Estimates for ideal, clean interfaces

Pt(111) bonded to tugarinovite-type WO$_2$(100) | surrogate r2SCAN+rVV10 (remark: this method has passed no lab check, and failed one on pairs that react) | work of separation 2 J/m^2
GaAs(111)A [F$\bar{4}$3m] covered by TaSi$_2$(0001) [P6$_4$22] | surrogate r2SCAN+rVV10 (remark: this method failed a lab check: work of separation) | work of separation 1.59 J/m^2